Surrogate-model predictions for possibly hypothetical materials (not calculations):

Calculations on BaGa4O7 [P6_3/m] with ML-HSE06 yield an estimated band gap Eg of 4.8 eV. With ML-HSE06, we obtain for Al2Mn7Se3Te7 [Pa-3] an estimated band gap Eg of 2.0 eV.